# Approximate values from a learned model for possibly hypothetical materials (not first-principles results)

Ag4SnTe5 [I-4], (213) surface by ML-RPBE -> HCOO adsorption energy (RPBE) -0.23 eV